Estimates, from a fitted model

Reminder to self: ML-estimated Debye temperature of Ba0.89Ir4As0.04P11.96 = 450 K. Reminder to self: ML-estimated Debye temperature of LaTePd = 279 K. Reminder to self: ML-estimated Debye temperature of CeRhBi0.2P0.8 = 260 K. Reminder to self: ML-estimated Debye temperature of CaCu1.86P1.2As0.8 = 301 K.